Values estimated by a neural network for known or invented materials (not calculations).

compound; space group; system; method; remark; result
(110)-oriented FeSb₂S₄ surface; C2/m, No. 12; from the bulk band edges; ML-r2SCAN; -; ionization potential 4.75 eV
CdTa2O6; Cmcm; -; ML-r2SCAN; without LO-TO splitting; top zone-centre optical mode 919 cm^-1
potassium magnesium fluoride (110) (cubic perovskite type) covered by cobalt (0001); -; -; ML-r²SCAN+rVV10 with HSE06 band edges; -; electron barrier height 3.45 eV
germanium-arsenic-tellurium-selenium glass (10 at.% Ge, 45 at.% As, 8 at.% Te and 37 at.% Se); -; -; ML-HSE06; a learned potential made the glass; predicted bandgap without tail states 1.90 eV